orthorhombic Au4NCl6 [Pbam, no. 55]
functional: ML-HSE06
predicted bandgap: 0.03 eV

triclinic C10H8AgCuN5O8 [P-1, no. 2]
functional: ML-r2SCAN+rVV10
CBM effective mass: 19.4 m_e

LaSn3 in contact with GaN (10-10)
functional: ML-r2SCAN with HSE06 band edges
remark: this method failed a lab check
Schottky barrier height for electrons: 0.94 eV

monoclinic KZn(SO4)F [C2/c, no. 15], (130)-oriented surface, from the bulk band edges
functional: ML-r2SCAN
IP: 7.44 eV